# Neural-network predictions (not calculations)

Crystal & Space group & System & Method & Remark & Result \\
\hline
AgMgSe4SnTl & I-4 & Ag_Mg & ML-r2SCAN+rVV10 with HSE06 band edges & further charges may be stable & transition level above valence band (0/-1) 0.21 eV \\
cesium tellurite & P-62m & - & ML-r2SCANh & - & static dielectric constant 6.9 \\
non-crystalline Y0.58La0.22Si0.2OxNy (N/(N+O) = 0.08) & - & - & ML-DFT-r2SCAN & a learned potential made the glass & static dielectric constant 18.1 \\
(0 0 1)-oriented ClCr2I2 surface & C2 & - & ML-r2SCAN+rVV10 & - & surface energy 0.11 J/m² \\
Rb3LaP3O9N & P-6 & - & ML-DFT-r2SCAN & - & hole mass 7.3 m_e \\
(1 0 0)-oriented F4HInRb2 surface & P4/mmm & - & ML-DFT-r2SCAN & - & ionization potential 5.19 eV \\
hexagonal Sr (10-10)/orthorhombic Y3TaO7 (010) contact & - & - & ML-r2SCAN+rVV10 with HSE06 band edges & this method failed a lab check & electron barrier 0.37 eV \\
CdxMg1−xS (x = 0.25)/ZnxCd1−xS (x = 0.6875) heterostructure, (001) orientation, at the in-plane lattice constant of GaAs & - & - & ML-HSE06 with spin–orbit coupling & this method failed a lab check & electron barrier from the first layer into the second -0.34 eV \\
Ge2O6Zr & P-31m & - & ML-DFT-r2SCAN & without LO-TO splitting & highest zone-center phonon frequency 764 cm⁻¹ \\
monolayer MoS2 on ZrSiS & - & - & ML-r2SCAN+rVV10 & - & unrelaxed work of separation 0.30 J/m² \\
non-crystalline Ga9Ge33Sb18Se40 & - & - & ML-r2SCAN+D3 & a learned potential made the glass & formation energy -0.14 eV/atom \\
AlAs0.8125Sb0.1875/In0.9375Al0.0625As0.625P0.375 on InAs(001) & - & - & ML-HSE06 with spin–orbit coupling & this method failed a lab check & electron barrier from the first layer into the second -0.60 eV \\
Au2Ga3La2Pd4Sn2 & Pm & - & ML-DFT-r2SCAN & - & plasma frequency 4.34 eV \\
film of tetragonal AlInAs2 (100) [zincblende (110)] on tetragonal MnF2 (101) & - & - & ML-r2SCAN+rVV10 & this method failed a lab check & work of separation 0.86 J/m² \\
non-crystalline Si0.87Hf0.13O2 & - & - & ML-r2SCAN+rVV10 & a learned potential made the glass & density 2.95 g/cm³ \\
Mn4ScN5 & Immm & (011) surface & ML-DFT-PBEsol & - & surface energy 1.20 J/m² \\
(11-20)-oriented N10NiW7 surface & R-3 & - & ML-DFT-r2SCAN & - & work function 4.97 eV \\
LaZnSr2 & Cmcm & (131) surface & ML-DFT-r2SCAN & - & adsorption energy of OH by r2SCAN -2.59 eV \\
CaCdO10Te4 & Pbcn & - & ML-DFT-r2SCAN & - & shear modulus 22.7 GPa \\
Ge4Ir3La2Mg & P-3m1 & - & ML-DFT-r2SCAN & - & predicted band gap 0.00 eV \\
film of cubic YSe (100) on hcp Lu (10-10) & - & - & ML-r2SCAN+rVV10 & this method failed a lab check & work of separation 1.50 J/m² \\
AgNdO2 & P21/c & - & ML-DFT-r2SCAN & - & mean lattice thermal conductivity with one isotope of each element at 300 K by the Boltzmann equation in r2SCAN 2.43 W/(m K) \\
ScCu2Ga/AlGaAs2 (110) interface & - & - & ML-r2SCAN with HSE06 band edges & this method failed a lab check & electron barrier 0.67 eV \\
non-crystalline Ta0.36Zr0.29Ti0.21Hf0.14O2.18 & - & - & ML-DFT-r2SCAN & a learned potential made the glass & static dielectric constant 21.7 \\
Se2SiSr4 & Pnma & Se interstitial migration, path: the easiest & ML-r2SCAN+rVV10 on a learned potential's paths & - & migration barrier 0.70 eV \\
N2SeZr2 & Immm & N_i & ML-r2SCAN with HSE06 band edges & further charges may be stable & transition level above valence band (0/-1) 0.88 eV \\
Ag7Pd43Sn9Y3 & C2/c & - & ML-DFT-r2SCAN & - & predicted band gap 0.00 eV \\
Ag2O4SrTi & C2/c & - & ML-DFT-HSE06 & - & predicted band gap 3.04 eV \\
amorphous Ga83Ti12Sc5 oxynitride with 25% N & - & - & ML-DFT-r2SCAN & a learned potential made the glass & formation energy -1.97 eV/atom \\
Au2FeO6Y & C2/c & - & ML-r2SCAN+U & - & predicted band gap 1.51 eV \\
zinc & I41/amd & dilute solid solution of scandium & ML-DFT-r2SCAN & - & heat of solution from its element -0.94 eV \\
non-crystalline Al0.45Si0.38K0.17O1.52 & - & - & ML-DFT-r2SCAN & a learned potential made the glass & static dielectric constant 5.99 \\